Estimated by a model fitted to DFT

- theta-Al2O3 [C2/m], As substituting for Al as a nearest neighbour of Si on the Al sublattice: estimated HSE06 (remark: shallow levels aren't counted) ε(+2/+1) − E_V 2.67 eV
- 4H-SiC, Si_C-Te_C complex: ML-estimated HSE06 (remark: shallow levels aren't counted) E(+2/0) − E_VBM 2.37 eV
- ferroelectric orthorhombic HfO2, N at a site normally held by O with the In-on-Hf substitution as its nearest neighbour: surrogate HSE06 (remark: shallow levels aren't counted) +1/0 level relative to the VBM 2 eV